Estimates for ideal, clean interfaces

## Im-3m W(110) on Pnma SrNbO3(010)
estimated r2SCAN+rVV10 results
work of separation: 2.79 J/m²

## Pm-3m LuMg(100) on P4/nmm ThOTe(001)
estimated r2SCAN+rVV10 results
remark: this method failed a lab check: work of separation
work of separation: 1.36 J/m²

## CuPd(110)–V-terminated V3Si(001) interface
estimated r2SCAN+rVV10 results
remark: this method has passed no lab check, and failed one on pairs that react
work of separation: 3.87 J/m²

## ThO2(110) grown on Cr2O3(01-12)
estimated r2SCAN+rVV10 results
work of separation: 1.41 J/m²

## RbAgO(101) grown on BiO2(100)
estimated r2SCAN+rVV10 results
work of separation: 0.86 J/m²

## RuAl(110)–rutile-type GeO2(101) interface
estimated r2SCAN+rVV10 results
remark: this method failed a lab check: a work of adhesion's change between two substrates
work of separation: 2.85 J/m²

## Cu3Au(111)–Hf-terminated HfB2(0001) interface
estimated r2SCAN+rVV10 results
remark: this method has passed no lab check, and failed one on pairs that react
work of separation: 4.21 J/m²

## R-3m RbTmO2(10-11) on Fm-3m NaF(100)
estimated r2SCAN+rVV10 results
work of separation: 0.26 J/m²

## Y(0001) on NiSi(111) (MnP structure)
estimated r2SCAN+rVV10 results
remark: this method has passed no lab check, and failed one on pairs that react
work of separation: 3.42 J/m²

## HoMg(100) grown on V(100)
estimated r2SCAN+rVV10 results
work of separation: 2.79 J/m²

## BP(110) grown on SmSI(0001)
estimated r2SCAN+rVV10 results
work of separation: 0.17 J/m²

## Be(0001)–TiC(110) interface
estimated r2SCAN+rVV10 results
remark: this method has passed no lab check, and failed one on pairs that react
work of separation: 4.54 J/m²

## Ir(100) grown on ScAlN2(010) [wurtzite (10-10)]
estimated r2SCAN+rVV10 results
remark: this method failed a lab check: work of separation
work of separation: 3.19 J/m²

## NiAl(110)–Ti2N(101) interface
estimated r2SCAN+rVV10 results
remark: this method has passed no lab check, and failed one on pairs that react
work of separation: 2.76 J/m²

## BaPbO3(110) grown on 4H SiC(0001)B
estimated r2SCAN+rVV10 results
work of separation: 3.46 J/m²

## P63mc PbI2(0001) [4H polytype] on Cmc21 Bi2GeO5(100)
estimated r2SCAN+rVV10 results
work of separation: 0.21 J/m²

## YB2(10-11) grown on NaCl(110)
estimated r2SCAN+rVV10 results
remark: this method failed a lab check: work of separation
work of separation: 0.61 J/m²

## P63/mmc LiO(10-10) on I41/amd CaCrO4(100)
estimated r2SCAN+rVV10 results
work of separation: 0.45 J/m²

## Ti(0001)–WB(110) interface
estimated r2SCAN+rVV10 results
remark: this method has passed no lab check, and failed one on pairs that react
work of separation: 5.14 J/m²

## Hf5Te4(110) grown on AgGaTe2(101)
estimated r2SCAN+rVV10 results
remark: this method failed a lab check: work of separation
work of separation: 0.73 J/m²

## PtTe2(0001) grown on β-Co(111)
estimated r2SCAN+rVV10 results
work of separation: 1.79 J/m²

## NiSi(111) grown on HoTl(100)
estimated r2SCAN+rVV10 results
work of separation: 3.55 J/m²

## cubic TaN(100) grown on Pd(110)
estimated r2SCAN+rVV10 results
work of separation: 3.18 J/m²

## KBr(100) grown on Ag3PS4(100)
estimated r2SCAN+rVV10 results
work of separation: 0.34 J/m²

## ZrW2(100) grown on Mg(0001)
estimated r2SCAN+rVV10 results
work of separation: 2.85 J/m²

## La2O2S(01-11) grown on SrTiN2(001)
estimated r2SCAN+rVV10 results
work of separation: 0.96 J/m²

## LaS(100) grown on B13C2(0001)
estimated r2SCAN+rVV10 results
work of separation: 2.26 J/m²

## IrO2(110) grown on PdSb2(100)
estimated r2SCAN+rVV10 results
work of separation: 2.07 J/m²

## SbI3(01-12) grown on rhombohedral Al2O3(01-12)
estimated r2SCAN+rVV10 results
work of separation: 0.39 J/m²

## Rh(100) grown on NbGe2(0001)
estimated r2SCAN+rVV10 results
work of separation: 4.73 J/m²

## Ac(111) grown on Ti6O(0001)
estimated r2SCAN+rVV10 results
work of separation: 2.66 J/m²

## Pt2Si(112) grown on W5Si3(110)
estimated r2SCAN+rVV10 results
work of separation: 3.67 J/m²